Formula	Symmetry	Method	Remark	Result
triclinic Ni6Pt2Sb	P-1, #2	ML-r2SCAN	-	shear modulus of elasticity 65 GPa
ZrTe2/single-layer MoS2 junction	-	ML-r2SCAN+rVV10	-	energy per unit area to separate the interface into unrelaxed slabs 0.3 J/m^2
Re(0001) on MgWO4(010) (wolframite structure)	-	ML-r2SCAN+rVV10 with HSE06 band edges	-	Schottky barrier to the conduction band 0.6 eV
AlN/InxAl1−xN (x = 0.25) heterostructure grown on ZnO(0001)	-	ML-HSE06+SOC	this method failed a lab check	conduction-band edge of In0.25Al0.75N above that of AlN -1.2 eV
monoclinic Se2H12GaN2O11P3	Cc, #9	ML-r2SCAN+rVV10	-	CBM effective mass 2.6 m_0
Cs4O2(P2S6)3	P-1	ML-r2SCAN+rVV10	-	formation energy from the elements -0.8 eV atom⁻¹
Sc2Sn2O5	I-42d	ML-r2SCAN+rVV10	-	effective mass of holes 1.4 m_0
ScRh3 on O-terminated diamond(111)	-	ML-r2SCAN with HSE06 band edges	this method failed a lab check	Schottky barrier to the conduction band 4.1 eV